Machine-learning estimates, not calculations

Crystal  Method  Remark  Interface separation energy [J m-2]
Im-3 IrAs3(100) on P63/mmc LaSeF(10-10)  estimated r²SCAN+rVV10  -  0.5
TaB(010) (Cmcm) on top of NdOCl(001) (P4/nmm)  estimated r²SCAN+rVV10  this method failed a lab check: work of separation  1